| compound | space group | case | method | remark | result |
|---|---|---|---|---|---|
| monoclinic TcBr3Cl | #9 | - | ML-r²SCAN+rVV10 | - | m_e* 7.6 mₑ |
| cubic MgSe | #225 | Zn-on-Mg substitution, under the most favorable growth conditions for the defect | ML-r²SCAN with HSE06 band edges | further charges may be stable | formation energy with the Fermi level at midgap 0.66 eV |